ML estimates for real and hypothetical materials (not calculations).

ML-DFT (r2SCAN) predicts that amorphous Ta60Se40 oxide (remark: a learned potential made the glass) has a predicted E<sub>g</sub> including tail states of 3.3 eV.
ML-r²SCANh predicts that monoclinic PbS<sub>6</sub>TaTiTl (space group P2<sub>1</sub>/m) (remark: without LO-TO splitting) has a top zone-centre optical mode of 414 cm^-1.
ML-r²SCAN with HSE06 band edges gives the point defect H<sub>S</sub> in cubic BeS (space group F-43m) (Δμ at the growth limit of lowest defect ΔH<sub>f</sub>) (remark: further charges may be stable) a defect formation energy at mid-gap of 2.1 eV.
ML-DFT (r2SCAN) gives MgSi2Rh3Ge3 (space group Cm) a B<sub>0</sub> of 145 GPa.
an ML model of the study of adsorption in HSE06+D4 (starting from r²SCAN's structures) gives the (101) surface plane of monoclinic Al<sub>9</sub>CaPd<sub>22</sub>Zn<sub>3</sub> (space group P2<sub>1</sub>/m) a HSE06+D4 adsorption energy of chlorine of -1.9 eV.
ML-DFT (r2SCAN) predicts that melt-quenched amorphous Ga–Se–S (21 at.% Ga, 47 at.% Se and 32 at.% S) (remark: a learned potential made the glass) has a static dielectric constant of 10.
ML-DFT (r2SCAN) predicts that tetragonal Mo<sub>4</sub>N<sub>4</sub>P<sub>3</sub>Sc<sub>5</sub> (space group I4/m) has a modulus of rigidity of 106 GPa.
ML-DFT (r2SCAN) gives the (31-1) surface plane of monoclinic C<sub>2</sub>OSc<sub>8</sub> (space group C2/m) a vacuum work function of 3.1 eV.
an ML model of a learned potential predicts that melt-quenched amorphous Ge–As–Te–Se (32 at.% Ge, 19 at.% As, 31 at.% Te and 18 at.% Se) has a density of 4.9 g/cm3.
ML-r²SCAN+D3 predicts that melt-quenched amorphous Sc–Ga–Si–Se (24 at.% Sc, 15 at.% Ga, 19 at.% Si and 42 at.% Se) (remark: a learned potential made the glass) has a predicted E<sub>g</sub> excluding tail states of 2.0 eV.
ML-r²SCAN+rVV10 predicts that C2/m NbTe2(20-1) on Cmc21 BaMgF4(010) (remark: this method failed a lab check) has a work per unit area to separate the interface into two free surfaces of 0.3 J m-2.
ML-DFT (r2SCAN) predicts that melt-quenched amorphous SiMgO<sub>x</sub> (Si:Mg = 87:13) (remark: a learned potential made the glass) has an E<sub>form</sub> of -2.9 eV per atom.
ML-DD-r²SCANH with spin-orbit coupling predicts that Tl5AgSe4S4 (space group F-43m) has a predicted VBM–CBM gap of 0.3 eV.
ML-r²SCAN+rVV10 predicts that the (100) surface plane of tetragonal HgO<sub>4</sub>SnTl<sub>2</sub> (space group I-42m) has an E<sub>surf</sub> of 0.4 J m-2.
ML-DFT (r2SCAN) gives tetragonal CaPt<sub>5</sub>Sc<sub>4</sub> (space group P4/mmm) a modulus of rigidity of 44 GPa.
ML-DFT (r2SCAN) predicts that the (10-12) surface plane of hexagonal CdMg<sub>3</sub> (space group P6<sub>3</sub>/mmc) has an E<sub>surf</sub> of 0.7 J m-2.